Estimated by a model fitted to DFT

Task: estimate the surrogate hybrid DFT (HSE06) result for the F interstitial adjacent to the Ni interstitial (Fᵢ–Niᵢ) in monoclinic hafnium oxide.
Answer: complex binding energy (neutral defects, positive if bound) 2.64 eV

Task: estimate the ML-estimated hybrid DFT (HSE06) result for vanadium (V, which isn't a vacancy) on Si's site next to interstitial Mn in 4H-SiC (P63mc) (remark: shallow levels aren't counted).
Answer: charge-state transition level (0/+) referenced to the VBM 1.64 eV